Rough figures, taken from calculations and perturbed at random.

With exchange and correlation described by approximate r2SCAN (VASP, relaxed), the shift of the electron barrier for the boron dopant replacing germanium at film site 5, next to 5 Ti and 3 Ge atoms, in sample 3 of an amorphous Ti0.50Ge0.50 contact to germanium is about 0.07 eV.
The approximate r2SCAN (VASP, relaxed, force limit: 0.02, k points: 4, spin orbit: False) number for the shift of the electron barrier of silicon contacted by amorphous Ti0.50Si0.50 (sample 3) with Sn in place of Si at site 1 of plane 3 (4 neighboring Si atoms) is about 0.0 eV.
We report the approximate r2SCAN (VASP, relaxed) shift of the electron barrier for the boron dopant replacing germanium at film site 4, next to 6 Ti and 2 Ge atoms, in sample 1 of an amorphous Ti0.50Ge0.50 contact to germanium as about 0.00 eV.
Checked the approximate HSE06 (VASP, unrelaxed, k points: 2) shift of the electron barrier for P-doped a-Ti0.50(Si,Ge)0.50/Si0.5Ge0.5 contact sample 15 (dopant on Si site 1, plane 1, coordination: 3 Ge + 1 Si) and got about -0.62 eV.
Here the shift of the electron barrier for silicon contacted by amorphous Ti0.33Si0.67 (sample 4) with In in place of Si at site 2 of plane 2 (4 neighboring Si atoms) is given by approximate r2SCAN (VASP, relaxed, spin orbit: False) as 0.19 eV.
In approximate r2SCAN (VASP, relaxed), the shift of the electron barrier associated with silicon contacted by amorphous Ti0.33Si0.67 (sample 1) with In in place of Si at site 1 of plane 2 (4 neighboring Si atoms) is 0.0 eV.
Approximate HSE06 (VASP, unrelaxed, k points: 2) puts the shift of the electron barrier for substitutional P on Si site 1 (4 Si neighbors) in layer 4 of the a-Ni0.50(Si,Ge)0.50/Si0.5Ge0.5 contact (sample 3) at about -0.59 eV.
What does approximate r2SCAN (VASP, relaxed) give for the shift of the electron barrier of the Si/amorphous Co0.50Si0.50 interface (sample 1) with Se in place of Si at site 1 of layer 2 (neighboring atoms: 1 Co and 4 Si)? -0.05 eV.
System: S substituting for Ge in atomic layer 2 (site 3, coordinated by 1 Ti, 3 Ge and 1 Si) in wide sample 5 of the interface between Si0.5Ge0.5 and amorphous Ti0.50(Si,Ge)0.50; functional: approximate HSE06 with spin–orbit coupling; shift of the electron barrier: about -0.2 eV.
